Surrogate-model predictions

Formula, Functional, Ideal work of separation [J/m^2]
hexagonal TaB2(10-12) covered by hexagonal Hf(0001), ML-predicted r²SCAN+rVV10, 4.54